Surrogate-model predictions

ML-predicted r2SCAN+rVV10 run on TaRuSb(110) [F-43m] on a Ca3BiN(110) [Pm-3m] substrate finished: work of interfacial separation = 1.1 J/m^2